Q: What does ML-r²SCAN give for Cl in Al at 600 K?
A: The Gibbs energy of GB segregation is -1.41 eV.

Q: What does ML-r²SCAN give for nitrogen in gold at 400 K?
A: The Gibbs energy of GB segregation is -0.37 eV.

Task: estimate the ML-r²SCAN result for sodium in silver at 400 K.
Answer: Gibbs energy of GB segregation -0.30 eV

Task: estimate the ML-r²SCAN result for Si in Ni at 650 K.
Answer: Gibbs energy of GB segregation -0.40 eV

Task: estimate the ML-r²SCAN result for indium in platinum at 650 K.
Answer: Gibbs energy of GB segregation -0.17 eV

Q: What does ML-r²SCAN give for fluorine in copper at 850 K?
A: The Gibbs energy of GB segregation is -0.90 eV.

Task: estimate the ML-r²SCAN result for phosphorus in rhodium at 750 K.
Answer: Gibbs energy of GB segregation -1.46 eV

Q: What does ML-r²SCAN give for nitrogen in aluminum at 900 K?
A: The Gibbs energy of GB segregation is -0.31 eV.

Q: What does ML-r²SCAN give for strontium in titanium at 500 K?
A: The Gibbs energy of GB segregation is -0.50 eV.

Q: What does ML-r²SCAN give for chlorine in tungsten at 650 K?
A: The Gibbs energy of GB segregation is -2.80 eV.

Task: estimate the ML-r²SCAN result for Co in Ti at 800 K.
Answer: Gibbs energy of GB segregation -0.66 eV

Task: estimate the ML-r²SCAN result for fluorine in nickel at 900 K.
Answer: Gibbs energy of GB segregation -1.40 eV

Q: What does ML-r²SCAN give for indium in aluminum at 500 K?
A: The Gibbs energy of GB segregation is -0.51 eV.

Task: estimate the ML-r²SCAN result for technetium in copper at 550 K.
Answer: Gibbs energy of GB segregation -0.30 eV

Q: What does ML-r²SCAN give for nickel in tantalum at 450 K?
A: The Gibbs energy of GB segregation is -1.29 eV.

Task: estimate the ML-r²SCAN result for yttrium in copper at 700 K.
Answer: Gibbs energy of GB segregation -1.42 eV

Q: What does ML-r²SCAN give for strontium in silver at 600 K?
A: The Gibbs energy of GB segregation is -0.90 eV.

Q: What does ML-r²SCAN give for Re in Al at 450 K?
A: The Gibbs energy of GB segregation is -0.30 eV.

Q: What does ML-r²SCAN give for Se in Cu at 700 K?
A: The Gibbs energy of GB segregation is -0.80 eV.

Task: estimate the ML-r²SCAN result for K in hcp Co at 700 K.
Answer: Gibbs energy of GB segregation -1.73 eV

Q: What does ML-r²SCAN give for gold in copper at 550 K?
A: The Gibbs energy of GB segregation is -0.33 eV.

Q: What does ML-r²SCAN give for Ga in Ag at 850 K?
A: The Gibbs energy of GB segregation is -0.19 eV.

Q: What does ML-r²SCAN give for Zr in Al at 900 K?
A: The Gibbs energy of GB segregation is -0.42 eV.

Q: What does ML-r²SCAN give for mercury in molybdenum at 900 K?
A: The Gibbs energy of GB segregation is -1.24 eV.

Q: What does ML-r²SCAN give for zirconium in gold at 600 K?
A: The Gibbs energy of GB segregation is -0.20 eV.

Task: estimate the ML-r²SCAN result for F in Co at 600 K.
Answer: Gibbs energy of GB segregation -1.29 eV

Task: estimate the ML-r²SCAN result for lithium in copper at 900 K.
Answer: Gibbs energy of GB segregation -0.23 eV

Q: What does ML-r²SCAN give for hafnium in silver at 750 K?
A: The Gibbs energy of GB segregation is -0.08 eV.

Task: estimate the ML-r²SCAN result for Sn in an hcp Co matrix (T = 900 K).
Answer: Gibbs energy of GB segregation -0.55 eV

Task: estimate the ML-r²SCAN result for gallium in titanium at 400 K.
Answer: Gibbs energy of GB segregation -0.23 eV

Task: estimate the ML-r²SCAN result for Tl in Ag at 450 K.
Answer: Gibbs energy of GB segregation -0.27 eV

Task: estimate the ML-r²SCAN result for indium in silver at 700 K.
Answer: Gibbs energy of GB segregation -0.12 eV